Estimated by a model fitted to DFT

θ-Al2O3, nearest-neighbour configuration of a single N interstitial and an interstitial Ni atom / ML-HSE06 / neutral-state association energy: 2.04 eV